Machine-learning estimates, not calculations

| formula | case | functional | reaction energy gain for Ba_Al(0) + Ca_Al(-1) → Ba_Al–Ca_Al(-1) [eV] |
|---|---|---|---|
| sapphire (Al2O3) | Ba_Al-Ca_Al complex | surrogate HSE06 | 0.62 |